Machine-learning estimates, not calculations

diamond cubic Si, extra, interstitial Mn atom beside a Cu_i interstitial by ML-HSE06 -> binding energy for Cu_i(+1) + Mn_i(0) → Cu_i–Mn_i(+1) 0.54 eV
β-Ga2O3, nearest-neighbor pair of a chromium interstitial and germanium at a gallium site by ML-HSE06 -> pair binding energy for a Fermi level at the host's own trapped hole's level -1.15 eV
wurtzite GaN (space group P63mc), oxygen in place of one nitrogen atom next to tungsten on the gallium site by estimated HSE06 -> binding energy (attraction positive) for O_N(+1) + W_Ga(+2) → O_N–W_Ga(+3) -1.25 eV
ZrSiO4 (space group I41/amd), nearest-neighbor pair of a Mg_Zr substitution and Cl in place of one O atom by estimated HSE06 -> binding energy (positive if they attract) (Cl_O(+1) + Mg_Zr(-1) → Cl_O–Mg_Zr(0)) 1.52 eV
4H-SiC (space group P63mc), palladium at a silicon site beside substitutional beryllium on the silicon sublattice by ML-HSE06 -> energy lowering upon pairing, Be_Si(-2) + Pd_Si(0) → Be_Si–Pd_Si(-2) 0.24 eV
monoclinic HfO2, single B atom replacing Hf immediately neighbouring one N atom in an interstitial position by estimated HSE06 -> energy released by the reaction B_Hf(-1) + N_i(+2) → B_Hf–N_i(+1) 2.75 eV
bixbyite Y2O3, extra, interstitial Cu atom next to an extra, interstitial Li atom by ML-predicted HSE06 -> defect-pair binding energy for Cu_i(+3) + Li_i(+1) → Cu_i–Li_i(+4) -0.66 eV
rock-salt MgO, Hf on Mg's site next to P on O's site by surrogate HSE06 -> binding energy (positive if they attract) (between neutral defects) 4.04 eV
rutile GeO2, Al_Ge-C_Ge complex by ML-estimated HSE06 -> complex binding energy, Al_Ge(0) + C_Ge(+1) → Al_Ge–C_Ge(+1) 0.75 eV
anatase TiO2, complex of interstitial Cr and interstitial Cu by ML-predicted HSE06 -> binding energy of the pair in charge state +7 -0.66 eV
zincite (ZnO), Be_Zn substitution next to substitutional In on the Zn sublattice by estimated HSE06 -> binding energy for E_F pinned at the conduction band's bottom 0.09 eV
diamond-cubic Ge (space group Fd-3m), N_i interstitial beside Te on the Ge site by surrogate HSE06 -> binding energy with pair and constituents neutral 1.29 eV